Machine-learning estimates for possibly hypothetical materials.

When tetragonal SrAuZn2As (I4mm, #107) is calculated with ML-r²SCAN, the incompressibility is 69 GPa. When orthorhombic TiTa4In5 (Ccc2, #37) is calculated with ML-r²SCAN, the incompressibility is 121 GPa. We ran ML-r2SCAN+U on SrCa3Mn8O16 (Cmme) and found that its incompressibility is 140 GPa. We ran ML-r²SCAN on cubic Cs3KAg2Fe2F12 (Pn-3m, #224) and found that its incompressibility is 53 GPa. When ScTaRu2 (Fm-3m) is calculated with ML-r2SCAN+rVV10, the incompressibility is 224 GPa. We ran ML-r²SCAN on hexagonal EuBaP (P63/mmc, #194) and found that its incompressibility is 31.9 GPa. When cubic HfV3Ir4Sn4 (P-43m, #215) is calculated with ML-r²SCAN, the incompressibility is 166 GPa. When monoclinic MgSc2TeSe3 (C2/c, #15) is calculated with ML-r2SCAN+rVV10, the incompressibility is 56 GPa.